Rough figures, taken from calculations and perturbed at random

According to approximate r²SCAN, magnesium diffusing interstitially in monoclinic ZrO2 (q=+2) has a migration barrier (in all three dimensions) of 2.29 eV.

At the approximate HSE level, the magnesium–magnesium complex (Mg_Al–Mg_Al) in α-Al2O3 (remark: the host may rearrange around Mg_Al–Mg_Al(+2)) shows a transition level above valence band (+2/+1) of 0.13 eV.

At the approximate HSE level, Ba on Hf's site next to a vacancy of O in monoclinic HfO2 in P21/c (remark: the host may rearrange around Ba_Hf–v_O(+2); a lower state of Ba_Hf–v_O(+2) may be missing; the host may rearrange around Ba_Hf(0)) shows a binding energy (positive if they attract) (Ba_Hf(0) + v_O(+2) → Ba_Hf–v_O(+2)) of 2.05 eV.

According to approximate HSE, the platinum–fluorine complex (Pt_Si–F_i) in diamond cubic Si has a binding energy (positive if they attract) (Pt_Si(0) + F_i(-1) → Pt_Si–F_i(-1)) of 0.59 eV.